Estimated by a model fitted to DFT

We ran ML-predicted r²SCAN+rVV10 on the Ni2Si (100) (Co2Si type)/Pd (001) interface (remark: this method has passed no lab check, and failed one on pairs that react) and found that its work of separation is 3.8 J/m².

We ran ML-predicted r²SCAN+rVV10 on cubic YH2 (111) covered by CsCl-type YbIn (111) and found that its work of separation is 1.5 J/m².

When tetragonal Cu2ZnGeSe4 (101) covered by delafossite PtCoO2 (01-12) is calculated with ML-predicted r²SCAN+rVV10 (remark: this method failed a lab check: work of separation), the work of separation is 1.3 J/m².

When Pm-3m BaMoO3(100) on P63/mmc Nb2GaC(0001) is calculated with ML-predicted r²SCAN+rVV10, the work of separation is 3.7 J/m².